Surrogate-model predictions for real and hypothetical materials (not first-principles results).

Li2F (P-3m1)
functional: ML-r2SCAN+D4
volume: 11.4 Å^3/atom

Cs6K4Na3Zn2H17 (P-1)
functional: ML-r2SCAN shifted to the HSE06 gap
real refractive index (589 nm): 1.75

Rb4SiGe8 (I4mm)
functional: ML-HSE06
predicted smallest valence-to-conduction band separation at the same k-point: 1.94 eV

InBr3 (P4/nmm)
functional: ML-r2SCAN+rVV10
volume: 33.1 Å^3/atom

Na2Li4Te2O (P3221)
functional: ML-r2SCAN+rVV10
longitudinal sound velocity: 4.24 km s⁻¹

Y2TaSnC (P4/mmm)
functional: ML-r²SCAN
largest principal plasma frequency: 3.85 eV

Li3ScF6 (P2_1/c)
functional: ML-r²SCAN
electron effective mass mn* (density of states): 24.1 mₑ

zircon-type TaBO4(100) covered by cubic SiGe(110)
functional: ML-r2SCAN+rVV10 with HSE06 band edges
conduction-band edge of the film above that of the substrate: -0.23 eV

Ca2Mg14Co7AgPt7 (P4/mmm)
functional: ML-r²SCAN
bulk-to-shear modulus ratio: 2.10

Pt8As (Cmmm)
functional: ML-r²SCAN
density of states at the Fermi level: 1.04 per eV per atom

Mo2FeCoIrCu3 (P4mm)
functional: ML-r²SCAN
max. atomic moment: 2.75 μ_B

Rb2PtCl4 (P4/mmm)
functional: ML-r2SCAN+rVV10 shifted to the HSE06 gap
refractive index for 589 nm light polarised normal to the c axis: 1.74